Estimated by a model fitted to DFT

## GaN, La–Ta defect pair (La_Ga–Ta_Ga)
estimated HSE06 hybrid DFT results
Eb for neutral defects (positive if bound): 0.29 eV

## h-BN, Be–Fe defect pair (Be_B–Fe_i)
ML-predicted HSE06 hybrid DFT results
Eb for neutral defects (positive if bound): 4.62 eV

## monoclinic GaInO4Zn [P2/m], Fe–La defect pair (Fe_Ga–La_Ga), an ordered alloy
estimated HSE06 hybrid DFT results
Eb for (Fe_Ga–La_Ga)^{••} from Fe_Ga^{•} + La_Ga^{•} (positive if bound): 0.2 eV

## α-Al2O3, Sb–vacancy defect pair (Sb_Al–Va_O)
ML-predicted HSE06 hybrid DFT results
Eb for neutral defects (positive if bound): 2 eV